Approximate values from a learned model for possibly hypothetical materials (not calculations):

Calculations on CsNi4InAl2Ge in #129 with ML-HSE06 yield an estimated energy gap of 0.00 eV.
With ML-DD-r2SCANH with spin-orbit coupling, we obtain for YIn17Al6O36 in P1 an estimated energy gap of 4.36 eV.
Calculations on ScTeCl in #62 with ML-HSE06+D3 yield an estimated energy gap of 1.78 eV.
With ML-HSE06, we obtain for Ba3Zn2 in #127 an estimated energy gap of 0.00 eV.